Estimated by a model fitted to DFT

formula; functional; remark; work of separation [J/m²]
Pnma TiB(001) on Fm-3m KCl(100); estimated r2SCAN+rVV10; this method failed a lab check: work of separation; 0.7
Sr₂PdO₃(001) deposited on TlBiTe₂(101̄4); estimated r2SCAN+rVV10; -; 0.5
MoB₂(011̄2) deposited on NbIr(110); estimated r2SCAN+rVV10; -; 4.7
Fm-3m Co(100) on Cmcm Pd3S(001); estimated r2SCAN+rVV10; -; 3.2
Ga(100) deposited on MoSi₂(001); estimated r2SCAN+rVV10; -; 1.8
Sm(0001) deposited on NiCl₂(0001); estimated r2SCAN+rVV10; this method failed a lab check: work of separation; 1
Au(110) deposited on VN(100); estimated r2SCAN+rVV10; -; 1.5
interface between Cu₃Au(111) and B-terminated aluminium diboride-structured MgB₂(0001); estimated r2SCAN+rVV10; this method has passed no lab check, and failed one on pairs that react; 3.6
CoPt(001) deposited on BaSnO₃(100); estimated r2SCAN+rVV10; this method failed a lab check: work of separation; 2.1
ScPt(110) deposited on SrWO₄(001); estimated r2SCAN+rVV10; this method failed a lab check: work of separation; 1.2
interface between Ag(111) and Mg-terminated cubic perovskite-structured KMgF₃(001); estimated r2SCAN+rVV10; this method failed a lab check: a work of adhesion's change between two substrates; 0.4
CaCd₂As₂(0001) deposited on rhombohedral MoS₂(0001); estimated r2SCAN+rVV10; -; 0.5
interface between TiN(001) and wurtzite-structured ZnO(112̄0); estimated r2SCAN+rVV10; this method failed a lab check: a work of adhesion's change between two substrates; 1.1
Fm-3m Rb2O(111) on C2/c Y2SiO5(11-1); estimated r2SCAN+rVV10; -; 1.4
Hf₅Ge₃(101̄0) deposited on body-centered cubic W(110); estimated r2SCAN+rVV10; -; 5.2
ThNi₂(101̄0) deposited on ScPt₃(110); estimated r2SCAN+rVV10; -; 4.9
Fd-3m LaRh2(100) on R-3c Ni3C(11-23); estimated r2SCAN+rVV10; -; 3.4
Ag(111) deposited on MnO₂(100); estimated r2SCAN+rVV10; this method failed a lab check: work of separation; 1.2
Ru₇B₃(112̄0) deposited on NbSi₂(101̄0); estimated r2SCAN+rVV10; -; 5.5
NdB₆(111) deposited on MgBr₂(0001); estimated r2SCAN+rVV10; this method failed a lab check: work of separation; 0.3
Cmc21 Cs2Se3(010) on R-3m SrCN2(01-12); estimated r2SCAN+rVV10; -; 0.3
HoRh(110) deposited on Mg₃Sb₂(011̄1); estimated r2SCAN+rVV10; this method failed a lab check: work of separation; 1.6
interface between Nb(110) and wolframite-structured MgWO₄(010); estimated r2SCAN+rVV10; this method failed a lab check: a work of adhesion's change between two substrates; 1.7
Cmcm NbB(111) on I41/amd Sn(110); estimated r2SCAN+rVV10; -; 2.4
NiSi₂(111) deposited on NbAs₂(201̄); estimated r2SCAN+rVV10; -; 1.8
interface between Na(110) and calcite-structured MgCO₃(101̄4); estimated r2SCAN+rVV10; this method failed a lab check: a work of adhesion's change between two substrates; 0.5
Ga(001) deposited on LaSn₃(111); estimated r2SCAN+rVV10; -; 1.3
YNi₂(111) deposited on AlF₃(101̄1); estimated r2SCAN+rVV10; this method failed a lab check: work of separation; 1.9
MnIr(112) deposited on BaCu₂Se₂(001); estimated r2SCAN+rVV10; this method failed a lab check: work of separation; 2.5
Zr(0001) on Li2SiO3(100) (lithium metasilicate structure); estimated r2SCAN+rVV10; this method failed a lab check: a work of adhesion's change between two substrates; 1.1
YCuS₂(100) deposited on Ba₄Ta₂O₉(101̄0); estimated r2SCAN+rVV10; -; 0.8
Fm-3m YB12(100) on I4/mmm Pa(110); estimated r2SCAN+rVV10; -; 4.5